Task: estimate the ML-r²SCAN+U result for the MnSr4SbO8 (0 1 0) surface [Cmmm, orthorhombic].
Answer: predicted gap at face 1.22 eV

Q: What does ML-DFT (r2SCAN) give for the IrMgLa2O6 (1 1 -3) surface [P2_1/c, monoclinic]?
A: The predicted gap at face is 0.21 eV.